Surrogate-model predictions

{"formula": "β-Ga2O3", "sg": "C2/m, #12", "case": "H–Ti complex (H(i)–Ti(Ga))", "xc": "estimated HSE", "binding energy of the complex for (Ti(Ga)-H(i))^+1 from Ti(Ga)^0 + H(i)^+1 (positive means attraction) [eV]": 0.02}
{"formula": "4H-SiC", "case": "Li–Ag complex (Li(i)–Ag(Si))", "xc": "ML-estimated HSE", "binding energy of the complex for (Ag(Si)-Li(i))^-1 from Ag(Si)^-2 + Li(i)^+1 (positive means attraction) [eV]": 1.78}
{"formula": "HfO2", "sg": "Pca21", "case": "Lu on Hf's site next to Sr on Hf's site", "xc": "surrogate HSE", "binding energy of the complex for (Lu(Hf)-Sr(Hf))^+1 from Lu(Hf)^0 + Sr(Hf)^+1 (positive means attraction) [eV]": 0.41}
{"formula": "wurtzite GaN", "sg": "P63mc, #186", "case": "N–K complex (N(i)–K(Ga))", "xc": "estimated HSE", "binding energy of the complex for neutral pair from neutral constituents (positive means attraction) [eV]": 2.95}
{"formula": "wurtzite ZnO", "case": "Ti–Hf complex (Ti(Zn)–Hf(Zn))", "xc": "ML-estimated HSE", "binding energy of the complex for (Hf(Zn)-Ti(Zn))^+3 from Hf(Zn)^+2 + Ti(Zn)^+1 (positive means attraction) [eV]": -0.85}
{"formula": "zinc-blende GaAs", "sg": "F-43m", "case": "Fe on Ga's site next to interstitial N", "xc": "ML-predicted HSE", "binding energy of the complex for E_F at the CBM (positive means attraction) [eV]": -0.02}
{"formula": "monoclinic ZrO2", "sg": "P21/c, #14", "case": "H–In complex (H(i)–In(Zr))", "xc": "ML-estimated HSE", "binding energy of the complex for (In(Zr)-H(i))^0 from In(Zr)^-1 + H(i)^+1 (positive means attraction) [eV]": 0.46}
{"formula": "alpha-Al2O3", "sg": "R-3c", "case": "Ni on Al's site next to a vacancy of Al", "xc": "ML-predicted HSE", "binding energy of the complex for (Ni(Al)-V(Al))^+2 from Ni(Al)^+1 + V(Al)^+1 (positive means attraction) [eV]": 0.59}
{"formula": "wurtzite AlN", "sg": "P63mc, #186", "case": "Al–Mn complex (Al(i)–Mn(Al))", "xc": "estimated HSE", "binding energy of the complex for (Mn(Al)-Al(i))^+1 from Mn(Al)^-1 + Al(i)^+2 (positive means attraction) [eV]": 2.68}
{"formula": "β-Si3N4", "case": "vacancy–Sn complex (V(Si)–Sn(Si))", "xc": "estimated HSE", "binding energy of the complex for (Sn(Si)-V(Si))^+1 from Sn(Si)^0 + V(Si)^0 + h⁺ (positive means attraction) [eV]": 1.29}
{"formula": "cubic InP", "sg": "F-43m, #216", "case": "Li–O complex (Li(i)–O(P))", "xc": "ML-predicted HSE", "binding energy of the complex for (O(P)-Li(i))^+2 from O(P)^+1 + Li(i)^+1 (positive means attraction) [eV]": -0.16}
{"formula": "hexagonal La2O3", "sg": "P-3m1, #164", "case": "F–Al complex (F(i)–Al(La))", "xc": "estimated HSE", "binding energy of the complex for E_F at the CBM (positive means attraction) [eV]": -0.13}
{"formula": "sinoite (Si2N2O)", "case": "F–Al complex (F(N)–Al(Si))", "xc": "surrogate HSE", "binding energy of the complex for neutral pair from neutral constituents (positive means attraction) [eV]": 3.37}
{"formula": "α-quartz SiO2", "sg": "P3221, #154", "case": "Be–vacancy complex (Be(i)–V(Si))", "xc": "ML-estimated HSE", "binding energy of the complex for (V(Si)-Be(i))^-2 from V(Si)^-2 + Be(i)^0 (positive means attraction) [eV]": 5.8}
{"formula": "h-BN", "sg": "P63/mmc", "case": "Sn on B's site next to W on B's site", "xc": "ML-estimated HSE", "binding energy of the complex for (Sn(B)-W(B))^+2 from Sn(B)^+1 + W(B)^+1 (positive means attraction) [eV]": -0.35}
{"formula": "bixbyite In2O3", "sg": "Ia-3", "case": "Cl on O's site next to S on O's site", "xc": "surrogate HSE", "binding energy of the complex for (Cl(O)-S(O))^+5 from Cl(O)^+1 + S(O)^+4 (positive means attraction) [eV]": -0.87}
{"formula": "cubic Sc2O3", "sg": "Ia-3, #206", "case": "Co–Nb complex (Co(i)–Nb(Sc))", "xc": "ML-estimated HSE", "binding energy of the complex for (Nb(Sc)-Co(i))^0 from Nb(Sc)^0 + Co(i)^0 (positive means attraction) [eV]": 0.62}
{"formula": "diamond-cubic Ge", "case": "Ni–Sb complex (Ni(i)–Sb(Ge))", "xc": "ML-HSE", "binding energy of the complex for (Sb(Ge)-Ni(i))^+1 from Sb(Ge)^+1 + Ni(i)^0 (positive means attraction) [eV]": -0.07}
{"formula": "anatase TiO2", "case": "Be–Fe complex (Be(i)–Fe(Ti))", "xc": "ML-estimated HSE", "binding energy of the complex for E_F at the CBM (positive means attraction) [eV]": 0.73}
{"formula": "zinc blende Si0.5Ge0.5", "case": "H–Pt complex (H(i)–Pt(Si)), alloy in an ordered configuration", "xc": "ML-estimated HSE", "binding energy of the complex for (Pt(Si)-H(i))^-2 from Pt(Si)^-1 + H(i)^-1 (positive means attraction) [eV]": 0.45}